Learned estimates of DFT results for materials that may not exist:

## C$_{6}$H$_{10}$Cl$_{6}$O$_{2}$ (P2$_{1}$/c), (012) surface plane
an ML model of the study of adsorption in HSE06+D4 (starting from r2SCAN's structures) results
F adsorption energy (HSE06+D4): 1.17 eV

## Sc6Sb5Te (C2/m)
ML-r2SCAN+rVV10 results
bulk modulus K: 72 GPa